It is known that CuGa<sub>0.17</sub>In<sub>0.83</sub>Te<sub>2</sub> has an ML-estimated fundamental band gap of 1.1 electron volts. It is known that Eu<sub>2</sub>Sr<sub>3</sub>H<sub>10</sub> has an ML-estimated bulk modulus of 37.0 gigapascals. It is known that RbBaBr<sub>2.28</sub>Cl<sub>0.72</sub> has an ML-estimated fundamental band gap of 6.5 electron volts. It is known that LiNbS<sub>1.5</sub>Se<sub>0.5</sub> has an ML-estimated atomic volume of 16.14 Å³.